Estimated by a model fitted to DFT

crystal & space group & case & theory & remark & result \\
\hline
wurtzite ZnO & - & complex of fluorine in place of one oxygen atom and a zinc atom occupying an oxygen site & estimated HSE06 & shallow levels aren't counted & transition level above valence band (+2/+1) 1.49 eV \\
wurtzite GaN & - & complex of carbon substituting for nitrogen and an extra, interstitial chlorine atom & ML-estimated HSE06 & - & complex binding energy, C_N(+1) + Cl_i(+1) → C_N–Cl_i(+2) 1.06 eV \\
Si2N2O & Cmc21 & Ga on Si's site next to Ti on Si's site & ML-estimated HSE06 & - & binding energy with pair and constituents neutral 0.23 eV \\
anatase TiO2 & - & Se at a site normally held by O with substitutional In on the Ti site as its nearest neighbour & estimated HSE06 & shallow levels aren't counted & +7/+5 charge-state transition energy above the VBM 0.99 eV \\
hexagonal La2O3 & P-3m1 & Cl interstitial next to a Fe interstitial & ML-estimated HSE06 & shallow levels aren't counted & +3/+2 ionization level above the VBM 2.26 eV \\
diamond (C) & - & B substituting for C next to an extra, interstitial H atom & ML-predicted HSE06 & - & neutral binding energy 3.61 eV \\
zinc-blende SiGe & F-43m & Be on Si's site next to Ga on Si's site, an ordered alloy & surrogate HSE06 & shallow levels aren't counted & thermodynamic charge transition level (-2/-3) from the valence band 0.38 eV \\
monoclinic HfO2 & - & Fe_Hf substitution next to a N_i interstitial & ML-predicted HSE06 & shallow levels aren't counted & transition level above valence band (+3/+2) 0.66 eV \\